Surrogate-model predictions

ML-predicted r2SCAN+rVV10 gives KNO3(11-20) (R3m) covered by Ni2Ge(001) (Pnma) (remark: this method failed a lab check: work of separation) a work of interfacial separation of 0.81 J/m^2.

ML-predicted r2SCAN+rVV10 gives R-3m Y2C(10-14) on P63/mmc NbSe2(0001) a work of interfacial separation of 2 J/m^2.

ML-predicted r2SCAN+rVV10 gives FePt(001) (P4/mmm) covered by MoP(0001) (P-6m2) a work of interfacial separation of 5.53 J/m^2.

ML-predicted r2SCAN+rVV10 predicts that SmSF(001) (P4/nmm) covered by BiCuS2(001) (Pnma) has a work of interfacial separation of 0.44 J/m^2.

ML-predicted r2SCAN+rVV10 gives YSb(100) (Fm-3m) covered by Pd13Te3(100) (Fd-3m) a work of interfacial separation of 2.5 J/m^2.

ML-predicted r2SCAN+rVV10 predicts that ThS2(011) (Pnma) covered by La(0001) (P63/mmc) (remark: this method failed a lab check: work of separation) has a work of interfacial separation of 1.66 J/m^2.

ML-predicted r2SCAN+rVV10 predicts that Fm-3m TiN(100) on Fm-3m RbF(100) (remark: this method failed a lab check: work of separation) has a work of interfacial separation of 0.45 J/m^2.

ML-predicted r2SCAN+rVV10 predicts that K2S(111) (Fm-3m) covered by FeNi(101) (P4/mmm) (remark: this method failed a lab check: work of separation) has a work of interfacial separation of 0.41 J/m^2.

ML-predicted r2SCAN+rVV10 predicts that SeO2(100) (P42/mbc) covered by MgGeP2(110) (I-42d) has a work of interfacial separation of 0.58 J/m^2.

ML-predicted r2SCAN+rVV10 gives Ti3Se4(10-10) (P63/m) covered by PdCu3(110) (Pm-3m) a work of interfacial separation of 2 J/m^2.

ML-predicted r2SCAN+rVV10 gives Ca(111) (Fm-3m) covered by Nb3Sn(110) (Pm-3n) a work of interfacial separation of 2.01 J/m^2.

ML-predicted r2SCAN+rVV10 gives YAlO3(110) (Pnma) covered by TaN(11-20) (P-6m2) (remark: this method failed a lab check: work of separation) a work of interfacial separation of 2.1 J/m^2.